Learned estimates of DFT results for known or invented materials (not calculations):

According to ML-HSE06, BiTa$_7$V$_7$TcO$_{40}$ [#8] has an estimated band gap of 2.9 eV.